Surrogate-model predictions for possibly hypothetical materials (not simulated directly).

Q: What does ML-r²SCAN+rVV10 give for Ba2ZrPdSe5 (P21)?
A: The electron effective mass is 0.8 m_e.